Estimates, from a fitted model

# ML-estimated formation enthalpy [eV/atom]; ML-estimated thermal conductivity [W/(m K)]; ML-estimated melting point [K]
La5P3 -1.3 7.4 2020
GaSc3O6 -3.5 8.0 2343
CaNaF4 -3.2 2.86 825
Rb4CdI6 (R-3c) -1.5 0.409 764
Re3Se7F7 -1.2 1.90 753
BiRbCl4 -1.5 0.451 677